Surrogate-model predictions

Within ML-estimated r2SCAN+rVV10, L10 MnPt(110) grown on fluorite-type PtIn2(110) is found to have an interfacial work of separation of 2.62 J m⁻².
Within ML-estimated r2SCAN+rVV10, hcp Er(10-10) grown on hexagonal Pd2Si(10-10) is found to have an interfacial work of separation of 3.61 J m⁻².